Estimated by a model fitted to DFT

We ran ML-r2SCAN+rVV10 on cubic ZrMo2(111)/tetragonal V5Si3(101) and found that its work of separation is 5.31 J/m². We ran ML-r2SCAN+rVV10 on Sr(111) on HfGeO4(001) (scheelite structure) (remark: this method failed a lab check: a work of adhesion's change between two substrates) and found that its work of separation is 2.33 J/m². We ran ML-r2SCAN+rVV10 on R-3m RbTbS2(10-14) on Pm-3m Sr3BiN(110) and found that its work of separation is 0.73 J/m². We ran ML-r2SCAN+rVV10 on orthorhombic Bi2O2S(110)/tetragonal Bi2O2Se(101) and found that its work of separation is 1.26 J/m². We ran ML-r2SCAN+rVV10 on cubic LiZn(110)/cubic TaC(100) and found that its work of separation is 1.72 J/m². We ran ML-r2SCAN+rVV10 on hexagonal Mg(10-10)/cubic HfIr3(100) and found that its work of separation is 4.12 J/m². When TiSi2(001) [Fddd]/cubic Al(111) is calculated with ML-r2SCAN+rVV10, the work of separation is 2.86 J/m². We ran ML-r2SCAN+rVV10 on cubic YSe(100)/cubic CaTe(100) (remark: this method failed a lab check: work of separation) and found that its work of separation is 0.38 J/m².